Estimates for ideal, clean interfaces

Q: What does surrogate r²SCAN+rVV10 give for I4/mcm CuAl2(101) on Pnma Ni2Ge(101)?
A: The W_sep is 3.09 J m-2.

Task: estimate the surrogate r²SCAN+rVV10 result for Nb2C(100) [Pnma]/NdGa2(10-11) [P6/mmm].
Answer: W_sep 3.09 J m-2

Task: estimate the surrogate r²SCAN+rVV10 result for LaPb3(100) [Pm-3m]/NdB6(111) [Pm-3m].
Answer: W_sep 1.32 J m-2

Q: What does surrogate r²SCAN+rVV10 give for LuPd(100) [Pm-3m]/Co2Si(001) [Pnma]?
A: The W_sep is 3.65 J m-2.

Task: estimate the surrogate r²SCAN+rVV10 result for Ge(100) [Fd-3m]/KZnF3(110) [Pm-3m].
Answer: W_sep 0.91 J m-2

Task: estimate the surrogate r²SCAN+rVV10 result for P21/m ZrTe3(10-1) on Fd-3m Si(100) (remark: this method failed a lab check: work of separation).
Answer: W_sep 1.5 J m-2

Q: What does surrogate r²SCAN+rVV10 give for SeO2(100) [P42/mbc]/AlPO4(0001) [P3121]?
A: The W_sep is 1.09 J m-2.

Task: estimate the surrogate r²SCAN+rVV10 result for NiAl(111) [Pm-3m]/Ba2ZrO4(001) [I4/mmm] (remark: this method failed a lab check: work of separation).
Answer: W_sep 1.11 J m-2

Q: What does surrogate r²SCAN+rVV10 give for Gd3NbO7(100) [Cmcm]/PbSe(110) [Fm-3m]?
A: The W_sep is 0.98 J m-2.

Task: estimate the surrogate r²SCAN+rVV10 result for TaSi2(0001) [P6422]/YSi2(10-10) [P6/mmm].
Answer: W_sep 2.6 J m-2

Task: estimate the surrogate r²SCAN+rVV10 result for PrMg(100) [Pm-3m]/Ta2C(0001) [P-3m1].
Answer: W_sep 2.83 J m-2

Q: What does surrogate r²SCAN+rVV10 give for a film of Pb(001) on IrO2(100) (remark: this method has passed no lab check, and failed one on pairs that react)?
A: The W_sep is 1.73 J m-2.

Q: What does surrogate r²SCAN+rVV10 give for P213 RhSi(110) on Pna21 ZnCl2(010) (remark: this method failed a lab check: work of separation)?
A: The W_sep is 0.61 J m-2.

Task: estimate the surrogate r²SCAN+rVV10 result for Ta2B(101) [I4/mcm]/Sn(100) [I41/amd].
Answer: W_sep 3.09 J m-2

Q: What does surrogate r²SCAN+rVV10 give for Fd-3m SrPd2(100) on Fm-3m TiC(100)?
A: The W_sep is 2 J m-2.

Q: What does surrogate r²SCAN+rVV10 give for InTe(100) [Fm-3m]/IrSi(011) [Pnma]?
A: The W_sep is 1.35 J m-2.

Task: estimate the surrogate r²SCAN+rVV10 result for Cu3Au(111) on LiGaO2(010) (β-NaFeO2 structure) (remark: this method failed a lab check: a work of adhesion's change between two substrates).
Answer: W_sep 1.07 J m-2

Q: What does surrogate r²SCAN+rVV10 give for Na(110) [Im-3m]/MoP2(021) [Cmc21]?
A: The W_sep is 1.22 J m-2.

Task: estimate the surrogate r²SCAN+rVV10 result for Ti(10-10) [P63/mmc]/Co2MnGe(100) [Fm-3m].
Answer: W_sep 5.12 J m-2

Task: estimate the surrogate r²SCAN+rVV10 result for CuAu(101) [P4/mmm]/PdTe2(0001) [P-3m1].
Answer: W_sep 1.32 J m-2

Q: What does surrogate r²SCAN+rVV10 give for Fd-3m LaRu2(110) on Pm-3m ErMg(110)?
A: The W_sep is 3.25 J m-2.

Q: What does surrogate r²SCAN+rVV10 give for Cu(111) [Fm-3m]/TbN(100) [Fm-3m] (remark: this method failed a lab check: work of separation)?
A: The W_sep is 1.61 J m-2.

Task: estimate the surrogate r²SCAN+rVV10 result for I4/mmm HfH2(112) on P6422 TaSi2(10-10).
Answer: W_sep 3.7 J m-2

Q: What does surrogate r²SCAN+rVV10 give for V(110) [Im-3m]/HfSiO4(100) [I41/amd] (remark: this method failed a lab check: work of separation)?
A: The W_sep is 1.73 J m-2.